These calculated values have been blurred a little, so none is exact

Q: What does approximate HSE06 give for a pair made of a titanium substitutional on hafnium and the hydrogen interstitial ($\mathrm{Ti_{Hf}}$–$\mathrm{H_{i}}$) in o-HfO$_{2}$ (Pca2$_{1}$)?
A: The E$_{b}$ for $\mathrm{Ti_{Hf}}^{-}$ + $\mathrm{H_{i}}^{-}$ ⇌ ($\mathrm{Ti_{Hf}}$–$\mathrm{H_{i}}$)$^{2-}$ (energy cost of separating the pair) is 0.38 eV.

Q: What does approximate HSE06 give for a pair made of a magnesium substitutional on boron and a missing nitrogen atom ($\mathrm{Mg_{B}}$–$\mathrm{V_{N}}$) in hexagonal BN?
A: The E$_{b}$ for $\mathrm{Mg_{B}}^{0}$ + $\mathrm{V_{N}}^{+}$ ⇌ ($\mathrm{Mg_{B}}$–$\mathrm{V_{N}}$)$^{+}$ (energy cost of separating the pair) is 3.66 eV.

Task: estimate the approximate HSE06 result for a pair made of a fluorine substitutional on carbon and a vanadium substitutional on silicon in 4H-SiC (P6$_{3}$mc).
Answer: E$_{b}$ for $\mathrm{F_{C}}^{+}$ + $\mathrm{vanadium_{Si}}^{-}$ ⇌ ($\mathrm{F_{C}}$–$\mathrm{vanadium_{Si}}$)$^{0}$ (energy cost of separating the pair) 1.71 eV

Task: estimate the approximate HSE06 result for Al on Si's site next to As on Si's site in diamond cubic Si (Fd-3m).
Answer: E$_{b}$ for $\mathrm{Al_{Si}}^{-}$ + $\mathrm{As_{Si}}^{+}$ ⇌ ($\mathrm{Al_{Si}}$–$\mathrm{As_{Si}}$)$^{0}$ (energy cost of separating the pair) 1.04 eV

Q: What does approximate HSE06 give for a pair made of a boron substitutional on aluminum and a carbon substitutional on nitrogen ($\mathrm{B_{Al}}$–$\mathrm{C_{N}}$) in wurtzite AlN (remark: B_Al–C_N(+3) has rearranged away from the named sites)?
A: The E$_{b}$ for $\mathrm{B_{Al}}^{+}$ + $\mathrm{C_{N}}^{+}$ + h⁺ ⇌ ($\mathrm{B_{Al}}$–$\mathrm{C_{N}}$)$^{3+}$ (energy cost of separating the pair) is 2.66 eV.

Q: What does approximate HSE06 give for a pair made of a fluorine substitutional on oxygen and a nitrogen substitutional on oxygen ($\mathrm{F_{O}}$–$\mathrm{N_{O}}$) in beta-Ga$_{2}$O$_{3}$?
A: The E$_{b}$ for $\mathrm{F_{O}}^{+}$ + $\mathrm{N_{O}}^{-}$ ⇌ ($\mathrm{F_{O}}$–$\mathrm{N_{O}}$)$^{0}$ (energy cost of separating the pair) is 0.51 eV.

Task: estimate the approximate HSE06 result for Li on Ga's site next to interstitial H in wurtzite GaN (P63mc).
Answer: E$_{b}$ for Fermi level at the valence band maximum (energy cost of separating the pair) 1.41 eV

Q: What does approximate HSE06 give for a pair made of a boron substitutional on germanium and a phosphorus substitutional on germanium ($\mathrm{B_{Ge}}$–$\mathrm{P_{Ge}}$) in zinc-blende Si$_{0.5}$Ge$_{0.5}$ (chemically ordered alloy)?
A: The E$_{b}$ for neutral pair from neutral constituents (energy cost of separating the pair) is 0.83 eV.

Task: estimate the approximate HSE06 result for a pair made of a substitutional gallium impurity and a substitutional silicon impurity ($\mathrm{Ga_{Ge}}$–$\mathrm{Si_{Ge}}$) in diamond-cubic Ge.
Answer: E$_{b}$ for $\mathrm{Ga_{Ge}}^{-}$ + $\mathrm{Si_{Ge}}^{0}$ ⇌ ($\mathrm{Ga_{Ge}}$–$\mathrm{Si_{Ge}}$)$^{-}$ (energy cost of separating the pair) 0.51 eV

Task: estimate the approximate HSE06 result for Ga on Al's site next to a vacancy of Al in α-Al2O3 (R-3c) (remark: Ga_Al–v_Al can rearrange into a lower defect; v_Al can rearrange into a lower defect).
Answer: E$_{b}$ for $\mathrm{Ga_{Al}}^{0}$ + $\mathrm{V_{Al}}^{0}$ ⇌ ($\mathrm{Ga_{Al}}$–$\mathrm{V_{Al}}$)$^{0}$ (energy cost of separating the pair) 0.13 eV

Task: estimate the approximate HSE06 result for Al on Zr's site next to Sr on Zr's site in monoclinic ZrO2 (P21/c) (remark: the host may rearrange around Al_Zr–Sr_Zr(0); the host may rearrange around Sr_Zr(0)).
Answer: E$_{b}$ for neutral pair from neutral constituents (energy cost of separating the pair) 1.59 eV

Task: estimate the approximate HSE06 result for a pair made of a carbon substitutional on oxygen and a magnesium substitutional on silicon ($\mathrm{C_{O}}$–$\mathrm{Mg_{Si}}$) in α-quartz SiO$_{2}$ (remark: the host may rearrange around Mg_Si(0)).
Answer: E$_{b}$ for neutral pair from neutral constituents (energy cost of separating the pair) 4.64 eV